Estimates for ideal, clean interfaces

| compound | functional | remark | result |
|---|---|---|---|
| Pnma NdRhO3(100) on F-43m GaN(110) | estimated r2SCAN+rVV10 | - | work of separation per unit area 2.45 J m-2 |
| Pm-3m ThTe(110) on Pmmn Cu3Sn(100) | estimated r2SCAN+rVV10 | - | work of separation per unit area 1.69 J m-2 |
| Sr(111) on PtSi(111) (MnP structure) | estimated r2SCAN+rVV10 | this method has passed no lab check, and failed one on pairs that react | interface separation energy 2.26 J m-2 |
| Pm-3m TmTl(110) on P4_2/n Zr3Si(100) | estimated r2SCAN+rVV10 | - | work of separation per unit area 2.55 J m-2 |
| P63/mmc Zr(0001) on P-3m1 Ba5Ta4O15(0001) | estimated r2SCAN+rVV10 | this method failed a lab check: work of separation | work of separation per unit area 2.01 J m-2 |
| Fm-3m Ag(111) on Fm-3m YP(100) | estimated r2SCAN+rVV10 | - | work of separation per unit area 1.25 J m-2 |
| Fm-3m ZrB12(111) on R-3m LiRhO2(0001) | estimated r2SCAN+rVV10 | this method failed a lab check: work of separation | work of separation per unit area 0.99 J m-2 |
| P63/mmc MoTe2(0001) on P63mc CdS(10-10) | estimated r2SCAN+rVV10 | - | work of separation per unit area 0.3 J m-2 |
| R-3 Pd20Te7(11-20) on P2_1/m PbTi3O7(001) | estimated r2SCAN+rVV10 | this method failed a lab check: work of separation | work of separation per unit area 0.8 J m-2 |
| I4_1md NbP(103) on Pm-3m PrHg(110) | estimated r2SCAN+rVV10 | - | work of separation per unit area 2.14 J m-2 |
| Fm-3m NdN(100) on R-3m RbDyO2(0001) | estimated r2SCAN+rVV10 | - | work of separation per unit area 0.24 J m-2 |
| Cmcm CaTi2O4(001) on Pm-3m HfRu(100) | estimated r2SCAN+rVV10 | - | work of separation per unit area 2.6 J m-2 |
| P4/mcc NbTe4(110) on Pm-3m Ca3SnO(110) | estimated r2SCAN+rVV10 | this method failed a lab check: work of separation | work of separation per unit area 1.16 J m-2 |
| R32 Ni3S2(10-11) on P4/nmm SrHCl(001) | estimated r2SCAN+rVV10 | this method failed a lab check: work of separation | work of separation per unit area 0.69 J m-2 |
| Pm-3n V3Ge(111) on Fm-3m Rb2PtCl6(111) | estimated r2SCAN+rVV10 | this method failed a lab check: work of separation | work of separation per unit area 1.77 J m-2 |
| P6_222 TaGe2(10-11) on Pmc2_1 AlGaN2(010) [wurtzite (10-10)] | estimated r2SCAN+rVV10 | this method failed a lab check: work of separation | work of separation per unit area 1.78 J m-2 |
| K(110)/OsO2(101) (rutile type) interface | estimated r2SCAN+rVV10 | this method has passed no lab check, and failed one on pairs that react | interface separation energy 1.16 J m-2 |
| I-42d AgGaTe2(110) on F-43m YNiSb(110) | estimated r2SCAN+rVV10 | - | work of separation per unit area 1.65 J m-2 |
| I4/m Hf5Te4(100) on Fm-3m TiN(100) | estimated r2SCAN+rVV10 | - | work of separation per unit area 0.56 J m-2 |
| Cmcm CrB(111) on P4/nmm PbClF(001) | estimated r2SCAN+rVV10 | this method failed a lab check: work of separation | work of separation per unit area 0.54 J m-2 |
| Li(110) on Sc2O3(110) (bixbyite structure) | estimated r2SCAN+rVV10 | this method failed a lab check: a work of adhesion's change between two substrates | interface separation energy 1.22 J m-2 |
| Fm-3m NaF(100) on Pm-3m Ca3PN(100) | estimated r2SCAN+rVV10 | - | work of separation per unit area 0.48 J m-2 |
| P6_3/mcm Zr5Ge3(10-10) on Immm CsS(011) | estimated r2SCAN+rVV10 | this method failed a lab check: work of separation | work of separation per unit area 1.91 J m-2 |
| Fm-3m NdSb(100) on I4/mcm Ni2B(101) | estimated r2SCAN+rVV10 | - | work of separation per unit area 2.49 J m-2 |
| Fm-3m Rh(111) on R-3m RbSmSe2(0001) | estimated r2SCAN+rVV10 | this method failed a lab check: work of separation | work of separation per unit area 0.53 J m-2 |
| P6/mmm SrAg5(0001) on P63/mmc SrIn2P2(0001) | estimated r2SCAN+rVV10 | this method failed a lab check: work of separation | work of separation per unit area 1.88 J m-2 |
| Pm-3m LaPd3(111) on Pmn21 AgCu2PS4(110) | estimated r2SCAN+rVV10 | this method failed a lab check: work of separation | work of separation per unit area 1.31 J m-2 |
| P6_322 Ni3N(0001) on P4/nmm LaCuOS(101) | estimated r2SCAN+rVV10 | this method failed a lab check: work of separation | work of separation per unit area 2.03 J m-2 |
| Pm-3m HoTl(100) on Pm-3m HoMg(110) | estimated r2SCAN+rVV10 | - | work of separation per unit area 2.16 J m-2 |
| P-3m1 PtTe2(0001) on Fm-3m Co2FeAl(110) | estimated r2SCAN+rVV10 | - | work of separation per unit area 1.67 J m-2 |
| Fm-3m Ca(100) on R-3m PdCoO2(0001) | estimated r2SCAN+rVV10 | - | work of separation per unit area 4.9 J m-2 |
| I4/mmm In(110) on Pm-3m TmMg(100) | estimated r2SCAN+rVV10 | - | work of separation per unit area 2.37 J m-2 |